Machine-learning estimates for known or invented materials (not simulated directly):

According to ML-r2SCAN, InGa2Te3 in C2/m has a r2SCAN high-frequency relative permittivity of 8.4.

At the ML-r2SCAN level, PbCaSe3 in Pnma shows a high-frequency dielectric constant ε∞ of 13.0.

At the ML-HSE06 level, Ca6AsPCl6 in P4_2/mcm shows a high-frequency dielectric constant ε∞ of 3.95.

According to ML-r2SCAN, GaHg2LiTe4 in I-4 has a r2SCAN high-frequency relative permittivity of 9.4.

At the ML-r2SCAN level, CoNpLa2Si3O13 in R-3m shows a high-frequency dielectric constant ε∞ of 4.24.

At the ML-HSE06 level, Ca15Zn7As16 in P63 shows a high-frequency dielectric constant ε∞ of 9.6.

According to ML-r2SCAN, Ag4SrK2F8 in P-1 has a high-frequency dielectric constant ε∞ of 2.73.

According to ML-r2SCAN, Ga2InAs3 in I-4m2 has a r2SCAN high-frequency relative permittivity of 12.3.